| Compound | Symmetry | Method | Electron-polaron binding energy Eb [meV] |
|---|---|---|---|
| RaF2 | P-3m1 | ML-r²SCAN+rVV10 and r²SCAN | 158 |
| BaTi(AsO4)2 | C2/m | ML-r2SCAN meta-GGA | 313 |
| Ba2BrScO6 | Fm-3m | ML-r2SCAN meta-GGA | 143 |
| Nb2O5 | Cm | ML-r2SCAN meta-GGA | 257 |
| YAgOS | Pna21 | ML-r2SCAN meta-GGA | 57 |
| KNd2AgS4 | Cmcm | ML-r2SCAN meta-GGA | 70 |
| Sm2O2Te | I4/mmm | ML-r2SCAN meta-GGA | 146 |
| KSr(NH2)3 | P21/c | ML-r2SCAN meta-GGA | 136 |
| LiLaO2 | I41/amd | ML-r2SCAN meta-GGA | 197 |
| Ba4As2O | I4/mmm | ML-r²SCAN+rVV10 and r²SCAN | 33 |
| LaGaOSe2 | Pbcm | ML-r2SCAN meta-GGA | 60 |
| Rb3AuSe2 | R-3c | ML-r²SCAN+rVV10 and r²SCAN | 33 |
| LiMg2GaS4 | I-42m | ML-r2SCAN meta-GGA | 50 |
| BaLiSb3O9 | P-6c2 | ML-r2SCAN meta-GGA | 123 |
| PrAgSeS | P21 | ML-r2SCAN meta-GGA | 29 |
| Cs2BeF4 | Pnma | ML-r2SCAN meta-GGA | 164 |
| K3TlS3 | C2/m | ML-r2SCAN meta-GGA | 62 |
| BaMgAsH | P4/nmm | ML-r2SCAN meta-GGA | 44 |
| monoclinic MgB12C2 | - | ML-r2SCAN meta-GGA | 23 |
| Na2Sc2Ge3O10 | I4/mmm | ML-r2SCAN meta-GGA | 154 |
| Ga3FeO6 | R-3 | ML-r2SCAN meta-GGA | 296 |
| BaAcO2I | Cmmm | ML-r2SCAN meta-GGA | 92 |
| La2NiZrO6 | R-3 | ML-r2SCAN meta-GGA | 289 |
| Ac2O3 | Ia-3 | ML-r2SCAN meta-GGA | 121 |
| TaON | P21/c | ML-r2SCAN meta-GGA | 93 |
| Ca2Tl2Te5 | P-3m1 | ML-r²SCAN+rVV10 and r²SCAN | 7 |
| CdGa4Sb4S | R3m | ML-r²SCAN+rVV10 and r²SCAN | 2 |
| RaSr4Mo2PbO12 | I-4m2 | ML-r2SCAN meta-GGA | 239 |
| Cs2Cu2TiSe4 | P42/mcm | ML-r²SCAN+rVV10 and r²SCAN | 24 |
| AuGa(SO4)2 | C2/m | ML-r2SCAN meta-GGA | 152 |
| Na3Sr3Bi2P | P-62m | ML-r²SCAN+rVV10 and r²SCAN | 10 |